Values estimated by a neural network (not first-principles results).

Mg2H2Se (space group P-3m1, no. 164) by ML-HSE06 hybrid DFT → estimated least direct gap 4.17 eV
C11H12ClNO4S (space group P-1, no. 2) by ML-HSE06 hybrid DFT → estimated least direct gap 4.38 eV
Bi7Si8BO28 (space group C2/m, no. 12) by ML-r2SCAN meta-GGA → estimated least direct gap 3.41 eV
Ca7Mg5Zr6Pd2O28 (space group C2) by ML-MS2 → estimated least direct gap 1.96 eV
CsRb3PoTe (space group P1) by ML-HSE06 hybrid DFT → estimated least direct gap 2.27 eV
Pu2H2IBr3 (space group P3m1, no. 156) by ML-r2SCAN+rVV10 → estimated least direct gap 0.69 eV
YSrO3 (space group C2/m, no. 12) by ML-r2SCAN+U → estimated least direct gap 3.92 eV
Ba3Mg2Cu2Sb4 (space group P-3m1) by ML-HSE06 hybrid DFT → estimated least direct gap 1.20 eV